Estimated by a model fitted to DFT

Q: What does ML-estimated HSE06 give for one C atom in place of a host N atom directly beside substitutional Sn on the Si site in β-Si3N4 (P63/m)?
A: The binding energy (positive if they attract) (C_N(-1) + Sn_Si(-2) → C_N–Sn_Si(-3)) is -1.09 eV.

Task: estimate the surrogate HSE06 result for chlorine substituting for carbon paired with gallium replacing a carbon atom in 4H-SiC.
Answer: binding energy of the -2 complex 0.1 eV

Task: estimate the estimated HSE06 result for a nearest-neighbor pair of a Ta_In substitution and substitutional As on the O sublattice in crystalline InGaZnO4, with Ga and Zn ordered in rows.
Answer: stabilization energy of the pair in As_O(0) + Ta_In(+2) → As_O–Ta_In(+2) 0.2 eV

Q: What does ML-estimated HSE06 give for an In_Al substitution paired with a lanthanum atom occupying an aluminum site in α-Al2O3 (R-3c)?
A: The binding energy (positive if they attract) (In_Al(0) + La_Al(0) → In_Al–La_Al(0)) is 0.12 eV.